Wherever a method is named below, the value is a machine-learned estimate of what it would give, not a calculation or measurement. Some random noise has been added.

In estimated r2SCAN+rVV10, the relaxed work of separation associated with a film of Pt (111) on CaF2 (111) (fluorite type) with an amount of P equivalent to 0.62 ML at the interface (remark: this method failed a lab check: a work of adhesion's change between two substrates) is about 0.6 J/m^2.
Question: For the interface between Ru (0001) and V-terminated VB2 (0001) (aluminium diboride type) containing 0.56 ML of N (remark: not checked against measurements), what is the work of separation after relaxation in estimated r²SCAN? Answer: 3.1 J/m^2.
Evaluating the relaxed work of separation for the Au (001)/HfSiO4 (100) (zircon type) boundary decorated with Mg at a coverage of 0.89 ML (remark: this method failed a lab check: a work of adhesion's change between two substrates) with estimated r2SCAN+rVV10 gives 1.5 J/m^2.
Result for an interface holding H at 0.55 monolayer coverage between Ag (111) and NiGe (111) (MnP type) (remark: this method has passed no lab check, and failed one on pairs that react), estimated r2SCAN+rVV10 level, relaxed separation work (lower of the values for leaving the impurity on the film or on the substrate): about 1.42 J/m^2.
